Predictions of a model fitted to DFT for real and hypothetical materials

Pnma BaBr2(100) on Pm-3m RuAl(110) by ML-r2SCAN+rVV10 (remark: this method failed a lab check) -> work of separation 0.82 J/m^2
cubic zinc gallate (110)/indium monoselenide (0001) (P63/mmc) interface by ML-r2SCAN+rVV10 (remark: this method failed a lab check) -> work of separation 0.32 J/m^2
cubic copper tantalum sulfide (110)/silicon carbide (110) (F-43m) interface by ML-r2SCAN+rVV10 (remark: this method failed a lab check) -> work of separation 1.34 J/m^2
cubic MgAu(100)/cubic LuRh2(100) interface by ML-r2SCAN+rVV10 (remark: this method failed a lab check) -> work of separation 3.24 J/m^2
hexagonal LaCu2(0001)/tetragonal dihafnium silicide (101) interface by ML-r2SCAN+rVV10 (remark: this method failed a lab check) -> work of separation 3.23 J/m^2
cubic ScPdSb(100)/tetragonal Hf3Te2(001) interface by ML-r2SCAN+rVV10 (remark: this method failed a lab check) -> work of separation 0.66 J/m^2
fcc silver(111)/orthorhombic magnesium dititanate (001) interface by ML-r2SCAN+rVV10 (remark: this method failed a lab check) -> work of separation 0.72 J/m^2
Pm-3m LaMg(100) on Fm-3m PbS(100) by ML-r2SCAN+rVV10 (remark: this method failed a lab check) -> work of separation 2.13 J/m^2
orthorhombic chrome carbide (001)/trigonal germanium dioxide (10-10) interface by ML-r2SCAN+rVV10 (remark: this method failed a lab check) -> work of separation 3.41 J/m^2
4H silicon carbide (11-20)/trigonal MgO2H2(0001) interface by ML-r2SCAN+rVV10 (remark: this method failed a lab check) -> work of separation 0.73 J/m^2
tetragonal tungsten trioxide (001)/orthorhombic hafnium disilicide (010) interface by ML-r2SCAN+rVV10 (remark: this method failed a lab check) -> work of separation 2.25 J/m^2
cubic rubidium hydride (110)/cubic silicon(111) interface, lattice match 3 by ML-r2SCAN+rVV10 (remark: this method failed a lab check) -> work of separation 1.42 J/m^2
tetragonal hafnium oxide (001)/loellingite iron diarsenide (101) interface by ML-r2SCAN+rVV10 (remark: this method failed a lab check) -> work of separation 0.99 J/m^2
cubic niobium carbide (100)/orthorhombic SrNbO3(010) interface by ML-r2SCAN+rVV10 (remark: this method failed a lab check) -> work of separation 2.55 J/m^2
tetragonal barium molybdate (112)/orthorhombic rhodium(III) oxide (100) interface by ML-r2SCAN+rVV10 (remark: this method failed a lab check) -> work of separation 1.31 J/m^2
C2/m TaAs2(100) on P-4m2 InGaSb2(001) [zincblende (100)] by ML-r2SCAN+rVV10 (remark: this method failed a lab check) -> work of separation 1.30 J/m^2
P-3m1 HfTe2(0001) on Pbcn MgTe2O5(001) by ML-r2SCAN+rVV10 (remark: this method failed a lab check) -> work of separation 0.23 J/m^2
cubic ruthenium aluminide (100)/zinc-blende zinc telluride (110) interface by ML-r2SCAN+rVV10 (remark: this method failed a lab check) -> work of separation 2.82 J/m^2
hexagonal PtSn(10-10)/cubic boron arsenide (110) interface by ML-r2SCAN+rVV10 (remark: this method failed a lab check) -> work of separation 1.34 J/m^2
h-YInO3(10-10)/cation-ordered rock-salt lithium orthoniobate (100) interface by ML-r2SCAN+rVV10 (remark: this method failed a lab check) -> work of separation 1.29 J/m^2
Fd-3m ZnGa2O4(110) on F-43m SiGe(110) by ML-r2SCAN+rVV10 (remark: this method failed a lab check) -> work of separation 1.95 J/m^2
cubic cesium hexachloroplatinate (110)/paraelectric barium aluminate (0001) interface by ML-r2SCAN+rVV10 (remark: this method failed a lab check) -> work of separation 0.35 J/m^2
monoclinic ScAl3N4(010) [wurtzite (11-20)]/β-Ba2TiO4(10-1) interface by ML-r2SCAN+rVV10 (remark: this method failed a lab check) -> work of separation 1.56 J/m^2
Fm-3m NdTe(100) on I4/mmm TiH2(101), fit 2 by ML-r2SCAN+rVV10 (remark: this method failed a lab check) -> work of separation 1.09 J/m^2